Machine-learning estimates, not calculations

Formula; Method; Remark; Work of separation [J/m²]
P6/mmm ZrB2(0001) on Fm-3m Co(111); ML-estimated r2SCAN+rVV10; -; 5
Ce(111) bonded to TiSi-terminated Mn5Si3-structured Ti5Si3(10−11); ML-estimated r2SCAN+rVV10; this method has passed no lab check, and failed one on pairs that react; 2.8
ZrSe3(001) (P21/m) on CaHI(001) (P4/nmm); ML-estimated r2SCAN+rVV10; -; 0.2
Fm-3m DyH2(110) on P63mc AlN(11-20); ML-estimated r2SCAN+rVV10; this method failed a lab check: work of separation; 1.5